Approximate values from a learned model for materials that may not exist.

Re(0001)/TiSi(110) (FeB type) by ML-r²SCAN+rVV10 (remark: this method failed a lab check) → separation work 4.03 J/m2
Pd(111) on Al-ended Ti2AlN(0001) (211 MAX structure) by ML-r²SCAN+rVV10 (remark: this method failed a lab check) → separation work 4.72 J/m2
W(110)/Ta₂C(01−11) (anti-CdI2 type) by ML-r²SCAN+rVV10 (remark: this method failed a lab check) → separation work 4.85 J/m2
TiN(001)/LaInO₃(100) (orthorhombic perovskite type) by ML-r²SCAN+rVV10 (remark: this method failed a lab check) → separation work 1.86 J/m2